Surrogate-model predictions

We ran estimated r2SCAN+rVV10 on cubic Fe3Si(110) grown on hexagonal WC(11-20) and found that its work per unit area to separate the interface into two free surfaces is 4.36 J/m2. When hexagonal NbN(10-12) grown on orthorhombic BaPbO3(100) is calculated with estimated r2SCAN+rVV10 (remark: this method failed a lab check: work of separation), the work per unit area to separate the interface into two free surfaces is 5.33 J/m2. We ran estimated r2SCAN+rVV10 on tetragonal CoPt(100) grown on hexagonal Zr5Si3(10-11) and found that its work per unit area to separate the interface into two free surfaces is 4.41 J/m2. When V(110) in contact with TaN(10−10) (tungsten carbide type) is calculated with estimated r2SCAN+rVV10 (remark: this method has passed no lab check, and failed one on pairs that react), the reversible work per unit area to separate the interface into two free surfaces is 4.52 J/m2. We ran estimated r2SCAN+rVV10 on cubic Li2Se(110) grown on cubic Y2Ti2O7(110) and found that its work per unit area to separate the interface into two free surfaces is 0.63 J/m2. We ran estimated r2SCAN+rVV10 on P6322 Ni3N(0001) on P63/mmc ZrNi3(0001) and found that its work per unit area to separate the interface into two free surfaces is 4.81 J/m2. When hexagonal Re(10-11) grown on orthorhombic Cu3Ge(001) is calculated with estimated r2SCAN+rVV10, the work per unit area to separate the interface into two free surfaces is 4 J/m2. When cubic TbZn(110) grown on tetragonal Hf2Si(211) is calculated with estimated r2SCAN+rVV10, the work per unit area to separate the interface into two free surfaces is 2.72 J/m2. When cubic AlAs(111)A grown on cubic SrF2(111) is calculated with estimated r2SCAN+rVV10, the work per unit area to separate the interface into two free surfaces is 1.12 J/m2. We ran estimated r2SCAN+rVV10 on trigonal Co2AlSi2(11-20) grown on cubic LaTe(100) and found that its work per unit area to separate the interface into two free surfaces is 1.66 J/m2. We ran estimated r2SCAN+rVV10 on tetragonal MoO2(101) grown on tetragonal Zr3GeO8(101) (remark: this method failed a lab check: work of separation) and found that its work per unit area to separate the interface into two free surfaces is 2.31 J/m2. When Li(110) in contact with Hf-terminated aluminium diboride-structured HfB2(0001) is calculated with estimated r2SCAN+rVV10 (remark: this method has passed no lab check, and failed one on pairs that react), the reversible work per unit area to separate the interface into two free surfaces is 2.17 J/m2. We ran estimated r2SCAN+rVV10 on hexagonal Ti3Se4(10-10) grown on TiSi2(111) [Fddd] and found that its work per unit area to separate the interface into two free surfaces is 1.52 J/m2. We ran estimated r2SCAN+rVV10 on Fm-3m Cu(110) on Cmcm ZrSi(001) and found that its work per unit area to separate the interface into two free surfaces is 3.15 J/m2. When Fm-3m Cs2SnCl6(111) on I4/mmm Ba4As2O(001) is calculated with estimated r2SCAN+rVV10, the work per unit area to separate the interface into two free surfaces is 0.77 J/m2. When hexagonal Zn(0001) grown on cubic RbCaF3(100) is calculated with estimated r2SCAN+rVV10 (remark: this method failed a lab check: work of separation), the work per unit area to separate the interface into two free surfaces is 0.44 J/m2. We ran estimated r2SCAN+rVV10 on tetragonal TaTe4(110) grown on cubic KBr(110) (remark: this method failed a lab check: work of separation) and found that its work per unit area to separate the interface into two free surfaces is 0.21 J/m2. When P6222 NbSi2(0001) on P63/mmc Hf(0001) is calculated with estimated r2SCAN+rVV10, the work per unit area to separate the interface into two free surfaces is 4.42 J/m2. We ran estimated r2SCAN+rVV10 on hexagonal Ti2AlC(0001) grown on rhombohedral RbHoS2(0001) (remark: this method failed a lab check: work of separation) and found that its work per unit area to separate the interface into two free surfaces is 0.33 J/m2. We ran estimated r2SCAN+rVV10 on Fm-3m YH2(111) on Pmn21 Ag3PS4(010) (remark: this method failed a lab check: work of separation) and found that its work per unit area to separate the interface into two free surfaces is 1.72 J/m2. We ran estimated r2SCAN+rVV10 on Fm-3m Rh2P(100) on Fm-3m ScAs(100) and found that its work per unit area to separate the interface into two free surfaces is 3.69 J/m2. When I41/amd Sn(110) on I4/mcm Ta2B(101) is calculated with estimated r2SCAN+rVV10, the work per unit area to separate the interface into two free surfaces is 3.06 J/m2. When Re(0001) in contact with Si3N4(10−10) (α-silicon nitride type) is calculated with estimated r2SCAN+rVV10 (remark: this method failed its lab check), the reversible work per unit area to separate the interface into two free surfaces is 2.72 J/m2. We ran estimated r2SCAN+rVV10 on rhombohedral CuInO2(01-12) grown on cubic ScPdSb(110) and found that its work per unit area to separate the interface into two free surfaces is 2.02 J/m2.